Estimated by a model fitted to DFT

compound, space group, system, functional, result
ceria (CeO2), -, Sc on Ce's site next to Y on Ce's site, ML-predicted HSE06, complex binding energy for total charge -2 0.11 eV
c-Si, -, Ge on Si's site next to a vacancy of Si, estimated HSE06, binding energy with the Fermi level at the valence band's top 0.4 eV
diamond, -, first-neighbour pair formed by the Cr_i defect and the N_C substitutional defect, ML-estimated HSE06, charge-conserving binding energy for N_C(0) + Cr_i(0) → N_C–Cr_i(0) 3.58 eV
monoclinic HfO2, -, substitutional Te on the O sublattice paired with a Hf vacancy, ML-HSE06, E_B (neutral) 6.75 eV
wurtzite GaN, P63mc, "Si substituting for N next to an extra, interstitial Li atom", ML-predicted HSE06, reaction energy gain for Si_N(0) + Li_i(+1) → Si_N–Li_i(+1) 0.33 eV
4H-SiC, P63mc, nearest-neighbor pair of Se substituting for Si and a Ga_Si substitution, ML-estimated HSE06, binding energy for Ga_Si(-1) + Se_Si(+2) → Ga_Si–Se_Si(+1) 0.98 eV
rock-salt MgO, -, carbon in place of one magnesium atom next to selenium at an oxygen site, estimated HSE06, reaction energy gain for C_Mg(+2) + Se_O(0) → C_Mg–Se_O(+2) 1.75 eV
HfZrO4, Pc, "Si occupying one Hf site as a nearest neighbour of one F atom in place of a host O atom, an ordered alloy", estimated HSE06, fixed-charge binding energy (q = -3) 0.79 eV